Properties predicted by machine learning for known or invented materials (not calculations)

With ML-r2SCAN meta-GGA, we obtain for Y$_2$Sc$_2$Si$_2$C (I4/mmm, no. 139) a lowest plasmon energy of 14.3 eV.

Calculations on LaMgInAg5 (Cm) with ML-r2SCAN meta-GGA yield a lowest plasmon energy of 9.4 eV.